Values estimated by a neural network for real and hypothetical materials (not first-principles results).

We ran ML-r²SCAN+rVV10 with HSE06 band edges on a film of LaSF(001) on cubic ZnS(100) and found that its hole barrier from LaSF into ZnS is -1.02 eV.
We ran ML-r²SCAN with HSE06's shift on amorphous Sb37S33Se30 (remark: a learned potential made the glass; this method failed a lab check) and found that its predicted Tauc band gap is 1.56 eV.
We ran ML-r²SCAN with HSE06 band edges on Fe on Ce's site in CeO2 (Fm-3m) (in the growth that favours it most) (remark: further charges may be stable) and found that its formation energy (EF = Eg/2) is 3.04 eV.
When NiAt2 (R-3m) is calculated with ML-r²SCAN+U+rVV10 and HSE06, the optical permittivity ε_opt is 6.89.
We ran ML-r2SCAN on the Zr5B6(101) surface (Cmmm) and found that its WF is 3.62 eV.
When β-Al1.25In0.25Ga0.5O3/β-Al1.5In0.25Ga0.25O3 on β-Al0.75In0.25GaO3(−201) is calculated with an ML model of a dielectric-dependent hybrid with spin–orbit coupling (remark: this method failed a lab check), the hole barrier from β-Al1.25In0.25Ga0.5O3 into β-Al1.5In0.25Ga0.25O3 is 0.07 eV.
We ran ML-r2SCAN on Ca3Y2Ti3O12 (Pnma) and found that its effective mass of a hole (m*h) is 4.4 m₀.
We ran ML-r2SCAN on Sr2Li11AuN3 (Pc) and found that its incompressibility is 29.6 GPa.
We ran ML-r2SCAN on CsK4GeO4(NH2) (C2) and found that its effective mass of a hole (m*h) is 16.7 m₀.
We ran an ML model of the study of a defect (r²SCAN+rVV10, against HSE06's band edges) on fluorine at the oxygen position (F_O) in Li6ZnO4 (P4_2/nmc) (remark: further charges may be stable) and found that its ΔEf of the defect at midgap under optimal growth conditions for its formation is 0.69 eV.
When a crystalline Cr3Hf gate electrode on a-HfSiO4 is calculated with ML-r2SCAN (remark: a learned potential made the glass), the unrelaxed work of adhesion is 2.85 J m-2.
When LaIrAu2 (Cmcm) is calculated with ML-PBEsol, the incompressibility is 130 GPa.
When Mg7Al3 (C2/m) is calculated with ML-r2SCAN, the incompressibility is 48.5 GPa.
We ran ML-r2SCAN on the Ag2FeSnS4(010) surface (Pc) (from the bulk band edges) and found that its valence band maximum below the vacuum level is 5.56 eV.
We ran ML-RPBE on the Nd4SmYTa2Sb8(20-1) surface (C2) and found that its energy of hydrogen adsorption with the revised Perdew–Burke–Ernzerhof (RPBE) functional is -0.32 eV.
We ran ML-r²SCAN+U on the (100) surface of LiMnFeO4 (Imma) and found that its valence band maximum below the vacuum level is 5.69 eV.
When migration of the copper vacancy in Ba2CuWO6 (I4/mmm) (ion charge: 2, path: the easiest) is calculated with ML-r²SCAN on a learned potential's paths, the migration barrier is 1.81 eV.
We ran ML-r2SCAN on NbS (P4_2mc) and found that its E_f is -1.07 eV per atom.
We ran ML-r2SCAN on La2Bi2Ti (P4/mbm) and found that its E_f is -0.80 eV per atom.
When amorphous Ge36Te38Se26 is calculated with ML-r²SCAN+rVV10 (remark: a learned potential made the glass), the modulus of elasticity is 21.2 GPa.
When NiSn3Ge4Te9 (P3m1) is calculated with ML-r²SCAN+rVV10, the predicted Eg is 0.00 eV.
When the Ga0.5In0.5Sb–In0.375Ga0.625As0.8125Sb0.1875 heterointerface on a (001) GaSb substrate is calculated with ML-HSE06 with spin–orbit coupling (remark: this method failed a lab check), the hole barrier from In0.5Ga0.5Sb into In0.375Ga0.625As0.8125Sb0.1875 is 0.41 eV.
We ran ML-HSE06 with spin–orbit coupling on the In0.5625Ga0.4375As0.0625Sb0.9375–AlSb0.6875As0.3125 heterointerface on a (001) CdTe substrate (remark: this method failed a lab check) and found that its electron barrier from In0.5625Ga0.4375As0.0625Sb0.9375 into AlAs0.3125Sb0.6875 is 0.54 eV.
When a Pt(110)/ThO2(111) stack is calculated with ML-r²SCAN+rVV10 (remark: this method failed a lab check), the separation work is 1.54 J m-2.
When WS2 monolayer supported on TiSe2 is calculated with ML-r²SCAN+rVV10, the rigid work of separation is 0.28 J m-2.
We ran ML-HSE06 on MgNiAu2O6 (C2/c) and found that its predicted Eg is 1.57 eV.
We ran ML-r²SCAN+rVV10 on a PbO(100)/CaMg2As2(0001) stack (remark: this method failed a lab check) and found that its separation work is 0.41 J m-2.
When a neutral germanium vacancy defect (Vac_Ge) in Zr5Ge3 (I4/mcm) (at the Ge-rich extreme) is calculated with ML-r2SCAN, the E_form is 3.52 eV.
When Be2Zn2TeSe3 (C2) is calculated with ML-HSE06 with spin-orbit coupling where it matters, averaged at 300 K, over all directions, the direction-averaged hole mass from HSE06 is 0.52 m₀.
We ran ML-r²SCAN+rVV10 on a tetragonal PbTiO3(100)/rhombohedral Ga2O3(0001) stack (remark: this method failed a lab check) and found that its separation work is 1.91 J m-2.
When HfIr3/SiGe(110) is calculated with ML-r²SCAN with HSE06 band edges (remark: this method failed a lab check), the n-type Schottky barrier is 0.69 eV.
We ran ML-r²SCAN+rVV10 on amorphous Al46Si41Cu13 oxynitride with 38% N (remark: a learned potential made the glass) and found that its material density is 3.19 g cm⁻³.